ML-r²SCAN predicts that ordered Cs1.5Na0.5WO4 in P-3m1, No. 164 has a hole effective mass mh* of 9 m0.
ML-r2SCAN+rVV10 predicts that the cesium cadmium bromide Cs2CdBr4 in P21/c, No. 14 has a hole effective mass mh* of 4 m0.
ML-r²SCAN predicts that the samarium bismuth sulfide Sm7BiS12 in I212121, No. 24 has a hole effective mass mh* of 1.8 m0.
ML-r2SCAN+rVV10 predicts that K6HCl2F3 in C2/m, No. 12 has a hole effective mass mh* of 14 m0.
ML-r2SCAN+rVV10 predicts that C12H12BiI3N2 in P-1 has a hole effective mass mh* of 3 m0.
ML-r2SCAN+U gives Ni3GeO5 in P21, No. 4 a hole effective mass mh* of 5 m0.
ML-r²SCAN predicts that CaAg2GeS4 in P-42m has a hole effective mass mh* of 0.8 m0.
ML-r²SCAN predicts that Ca2VO4F in C2/c has a hole effective mass mh* of 6 m0.